Machine-learning estimates, not calculations

Within ML-HSE06, O occupying one S site immediately neighbouring Mg at a site normally held by W in 2H-WS2 (P63/mmc) is found to have a binding energy (positive if they attract) (Fermi level at the valence band's top) of 0.88 eV.
Within ML-estimated HSE06, As_i with charge +3 in monoclinic ZrO2 is found to have an energy barrier for diffusion (excluding formation) of 3.03 eV.
The first-neighbour pair formed by a single N interstitial and Re substituting for Be in wurtzite BeO (P63mc) was studied in estimated HSE06, where its charge-neutral pair binding energy equals 4.8 eV.
Mo on Al's site next to Y on Al's site in rhombohedral perovskite LaAlO3 was studied in ML-estimated HSE06 (remark: shallow levels aren't counted), where its 0/-1 level, VBM-referenced equals 4.95 eV.
Within estimated HSE06, Cl at a Te site beside C on the Zn site in ZnTe (F-43m) (remark: shallow levels aren't counted) is found to have a distance of the +3/+1 level below the conduction band of 2.01 eV.
Diffusing Sn interstitials carrying total charge -1 in SiGe (ordered zinc-blende) was studied in surrogate r2SCAN, where its migration barrier equals 0.96 eV.
N substituting O and migrating via a O vacancy in charge state -1 in In2O3 (bixbyite) was studied in surrogate r2SCAN, where its kinetic barrier to long-range diffusion equals 2.36 eV.
Substitutional Re on the Al sublattice next to a Mn interstitial in θ-Al2O3 was studied in ML-predicted HSE06 (remark: shallow levels aren't counted), where its ε(+5/+4) above the valence band maximum equals 0.34 eV.
Al on Ti's site next to S on O's site in rutile TiO2 was studied in ML-estimated HSE06, where its binding energy (attraction positive) for Al_Ti(-1) + S_O(+4) → Al_Ti–S_O(+3) equals 0.94 eV.
Within ML-estimated r2SCAN, interstitial Ge diffusion in Sc2O3 (Ia-3) (bixbyite, charge 0) is found to have an energy barrier for diffusion (excluding formation) of 1.06 eV.
The first-neighbour pair formed by Zr substituting for Ga and the N_i defect in β-Ga2O3 was studied in ML-HSE06 (remark: shallow levels aren't counted), where its charge transition level (+3/+2) below the conduction band minimum equals 3.42 eV.
The Cl_Si-S_Si pair in silicon was studied in estimated HSE06, where its binding energy of the +2 complex equals 2.41 eV.
The Ge_Mg-Ge_Mg complex in rock-salt MgO was studied in estimated HSE06, where its pair binding energy (Ge_Mg(-1) + Ge_Mg(-1) → Ge_Mg–Ge_Mg(-2)) equals 1 eV.
Within estimated HSE06, a nearest-neighbor pair of interstitial Na and a Na atom at an interstitial site in wurtzite ZnO (P63mc) is found to have a charge-neutral pair binding energy of -0.33 eV.
Within estimated HSE06, a vacancy on the zirconium site beside sodium substituting for hafnium in HfZrO4 (Pc) (an ordered alloy) is found to have a pair binding energy (Na_Hf(-1) + v_Zr(0) → Na_Hf–v_Zr(-1)) of 1.45 eV.
A Ta_Si substitution beside Sr in place of one Si atom in β-Si3N4 was studied in ML-HSE06 (remark: shallow levels aren't counted), where its charge transition level (-2/-3) below the conduction band minimum equals 0.33 eV.
As at a Te site paired with substitutional C on the Te sublattice in cubic CdTe was studied in estimated HSE06, where its binding energy of the -1 complex equals 0.43 eV.
Substitutional W on the B site immediately neighbouring B at a site normally held by N in h-BN (P63/mmc) was studied in surrogate HSE06 (remark: shallow levels aren't counted), where its (+3/+2) level measured from the valence band maximum equals 0.33 eV.
A complex of a Br atom occupying an O site and substitutional La on the Hf sublattice in polar orthorhombic HfO2 was studied in surrogate HSE06, where its equilibrium binding energy at the host's own trapped hole's level equals 0.59 eV.
The Re_Si-Cl_i complex in 3C-SiC was studied in ML-HSE06 (remark: shallow levels aren't counted), where its transition level below conduction band (+2/+1) equals 0.97 eV.
Within ML-HSE06, Fe on Hf's site next to In on Si's site in zircon-type HfSiO4 (remark: shallow levels aren't counted) is found to have an energy of the -2/-3 transition above the valence band top of 4.77 eV.
Ga on S's site next to N on S's site in molybdenite (MoS2) (P63/mmc) was studied in estimated HSE06, where its binding energy of the neutral pair equals 1.14 eV.
Within ML-estimated HSE06, the Sb_Zn-V_Zn pair in InGaZnO4 (P2/m) (an ordered alloy) is found to have a complex binding energy with E_F at the valence band's top of -0.51 eV.
Within estimated HSE06, interstitial Br diffusion in Cu2O (Pn-3m) (cuprite, charge +1) is found to have an energy barrier for diffusion (excluding formation) of 0.53 eV.